Estimated by a model fitted to DFT

When the complex formed by substitutional K on the W site and substitutional Cl on the Se site (K<sub>W</sub>–Cl<sub>Se</sub>) in 2H-WSe<sub>2</sub> is calculated with ML-estimated DFT-HSE06 (remark: shallow levels aren't counted), the (+1/0) defect level below the bottom of the conduction band is 1.42 eV.
We ran ML-estimated DFT-HSE06 on the complex formed by a F interstitial defect and substitutional B on the Hf site (F<sub>i</sub>–B<sub>Hf</sub>) in m-HfO<sub>2</sub> (remark: shallow levels aren't counted) and found that its (−3/−4) defect level above the top of the valence band is 5.61 eV.
When the complex formed by a Li interstitial defect and a H interstitial defect (Li<sub>i</sub>–H<sub>i</sub>) in zinc blende BN is calculated with ML-estimated DFT-HSE06, the binding energy E<sub>b</sub> for (H<sub>i</sub>-Li<sub>i</sub>)<sup>+2</sup> from H<sub>i</sub><sup>+1</sup> + Li<sub>i</sub><sup>+1</sup> (energy cost of separating the pair) is -0.01 eV.
When the complex formed by substitutional P on the Ti site and substitutional Na on the Sr site (P<sub>Ti</sub>–Na<sub>Sr</sub>) in antiferrodistortive TiSrO<sub>3</sub> is calculated with estimated DFT-HSE06 (remark: shallow levels aren't counted), the (0/−2) defect level above the top of the valence band is 3.34 eV.